Properties predicted by machine learning for known or invented materials (not calculations):

## In0.125Al0.875As0.75P0.25/Zn0.6875Cd0.3125S0.8125Se0.1875 heterojunction on a (001) GaSb substrate
ML-HSE06+SOC results
remark: this method failed a lab check
valence band offset E_v(first layer) − E_v(second layer): 0.7 eV

## InAs0.25P0.75/In0.8125Al0.1875As on InP(001)
ML-HSE06+SOC results
remark: this method failed a lab check
valence band offset E_v(first layer) − E_v(second layer): -0.3 eV

## In0.125Al0.25Ga0.625P/Al0.75Ga0.25As on InP(110)
ML-HSE06+SOC results
remark: this method failed a lab check
valence band offset E_v(first layer) − E_v(second layer): 0.0 eV

## InP0.125As0.875/Mg0.125Zn0.875Se heterojunction on a (001) InAs substrate
ML-HSE06+SOC results
remark: this method failed a lab check
valence band offset E_v(first layer) − E_v(second layer): 0.6 eV

## GaSb0.6875P0.3125/Si0.09375Ge0.78125Sn0.125 heterojunction on a (001) Si0.25Ge0.75 substrate
ML-HSE06+SOC results
remark: this method failed a lab check
valence band offset E_v(first layer) − E_v(second layer): 0.0 eV

## Ga0.375In0.625As/Ga0.3125Al0.6875Sb heterojunction on a (001) InP substrate
ML-HSE06+SOC results
remark: this method failed a lab check
valence band offset E_v(first layer) − E_v(second layer): -0.6 eV

## CdTe/In0.3125Ga0.6875As0.1875Sb0.8125 heterojunction on a (001) InP substrate
ML-HSE06+SOC results
remark: this method failed a lab check
valence band offset E_v(first layer) − E_v(second layer): -0.5 eV

## In0.6875Al0.25Ga0.0625P/Ge on Al0.9375Ga0.0625As(001)
ML-HSE06+SOC results
remark: this method failed a lab check
valence band offset E_v(first layer) − E_v(second layer): -1.1 eV

## In0.1875Al0.6875Ga0.125N/Ga0.375Al0.625N heterojunction on a (0001) GaN substrate
ML-HSE06+SOC results
remark: this method failed a lab check
valence band offset E_v(first layer) − E_v(second layer): 0.1 eV

## AlAs0.5625Sb0.4375/In0.375Al0.625As0.75Sb0.25 on In0.6875Al0.3125As(001)
ML-HSE06+SOC results
remark: this method failed a lab check
valence band offset E_v(first layer) − E_v(second layer): 0.0 eV

## Ga0.8125In0.1875N/Ga0.9375Al0.0625N heterojunction on a (0001) Al0.6875Ga0.3125N substrate
ML-HSE06+SOC results
remark: this method failed a lab check
valence band offset E_v(first layer) − E_v(second layer): 0.3 eV

## Cd0.5Zn0.5Se/InP heterojunction on a (001) In0.625Al0.375As substrate
ML-HSE06+SOC results
remark: this method failed a lab check
valence band offset E_v(first layer) − E_v(second layer): -0.4 eV

## In0.6875Ga0.3125As0.8125P0.1875/In0.5Ga0.5As0.8125P0.1875 heterojunction on a (001) InP substrate
ML-HSE06+SOC results
remark: this method failed a lab check
valence band offset E_v(first layer) − E_v(second layer): 0.0 eV

## GaAs/In0.375Al0.5Ga0.125P0.9375Sb0.0625 heterojunction on a (001) GaAs0.3125P0.6875 substrate
ML-HSE06+SOC results
remark: this method failed a lab check
valence band offset E_v(first layer) − E_v(second layer): 0.5 eV

## GaSb0.875As0.125/Ga0.3125Al0.6875Sb heterojunction on a (001) In0.125Ga0.875As substrate
ML-HSE06+SOC results
remark: this method failed a lab check
valence band offset E_v(first layer) − E_v(second layer): 0.2 eV

## Ga0.6875In0.3125Sb/In0.4375Al0.5625As0.6875Sb0.3125 heterojunction on a (001) InP substrate
ML-HSE06+SOC results
remark: this method failed a lab check
valence band offset E_v(first layer) − E_v(second layer): 0.9 eV

## GaSb0.6875As0.3125/Al0.75In0.25P heterojunction on a (110) GaAs substrate
ML-HSE06+SOC results
remark: this method failed a lab check
valence band offset E_v(first layer) − E_v(second layer): 1.7 eV

## Al0.875In0.125Sb/Ga0.8125In0.1875Sb heterojunction on a (110) GaSb substrate
ML-HSE06+SOC results
remark: this method failed a lab check
valence band offset E_v(first layer) − E_v(second layer): -0.4 eV

## InP/Cd0.5Mg0.5Se0.6875Te0.3125 heterojunction on a (110) InP substrate
ML-HSE06+SOC results
remark: this method failed a lab check
valence band offset E_v(first layer) − E_v(second layer): 0.1 eV

## In0.625Ga0.375As0.4375P0.5625/In0.3125Ga0.6875As0.75Sb0.25 on InP(001)
ML-HSE06+SOC results
remark: this method failed a lab check
valence band offset E_v(first layer) − E_v(second layer): -0.4 eV

## GaAs/Al0.0625Ga0.9375As on InP(110)
ML-HSE06+SOC results
remark: this method failed a lab check
valence band offset E_v(first layer) − E_v(second layer): 0.0 eV

## Al0.4375In0.5625As/Al0.125In0.875As heterojunction on a (001) In0.5Al0.5As substrate
ML-HSE06+SOC results
remark: this method failed a lab check
valence band offset E_v(first layer) − E_v(second layer): -0.3 eV

## Cd0.5625Zn0.4375Se/Ga0.5In0.5As heterojunction on a (110) InP substrate
ML-HSE06+SOC results
remark: this method failed a lab check
valence band offset E_v(first layer) − E_v(second layer): -0.9 eV

## ZnS/Hg0.5625Zn0.4375S heterojunction on a (110) GaAs substrate
ML-HSE06+SOC results
remark: this method failed a lab check
valence band offset E_v(first layer) − E_v(second layer): -0.3 eV